Estimates, from a fitted model

Columns: ML-estimated Debye temperature [K]; ML-estimated isotropic shear modulus [gigapascals]; ML-estimated thermal conductivity [W/(m K)]; ML-estimated volume per atom [Å³]
CaOs4Ge12: 330 62 4.4 17.18
rhombohedral SmAgSe2 [R3m, rhombohedral]: 200 22.6 0.8 25.4
Zr6Rh7Se16: 250 33.7 2.6 20.2
Zr2Mo2C3: 540 124 20 12.76
Os2MnSi: 390 151 21 12.89
BaNi2: 180 19.2 11 20.0
Nb20.4Co1.14Ge3.9Ru4.56: 400 99 11 16.57
Lu4AuCd: 190 32.0 12 25.2
Ir0.93Te1.84S0.16: 230 46.9 4.4 23.0
VPdSi: 420 79 6.8 13.98
YPd5Cl2: 230 30.7 22 17.96
MgAuP: 250 36.0 2.5 17.47
Ta5Sn4: 280 73 6.7 19.78
RbCuTe3P: 150 10.2 0.9 31.6
Ru0.08Pt0.92 [P63/mmc]: 240 66 37 14.96
BaRh2Ge2: 260 42.6 24 20.8
CaPdSi3: 380 40.8 27 17.70
TaReB: 430 189 27 12.36
Mn2Sb0.5O0.5: 290 39.6 3.6 14.76
LaI2Si2: 180 14.2 9 30.9
cubic P17In12 [I-43m, cubic]: 280 31.4 4.1 22.6
Zr4NiSb2: 300 61 9 20.7
CrSbSe4: 200 18.9 1.6 23.4
Cu8Ag5: 270 37.3 290 13.85
YAsCoO: 360 57 6.9 15.54
KLu(TeO4)2: 330 40.7 3.1 13.79
NdNiAsO: 280 42.7 3.3 16.59
Ti3Zn3Rh2: 340 54 12 14.87
Mo5P0.53B2.47: 510 145 23 12.00
Mn3P0.45Pd0.55C: 420 80 6.6 11.79
CeGeMo: 240 43.5 3.5 21.3
LaMg12Os4: 300 38.8 9 19.91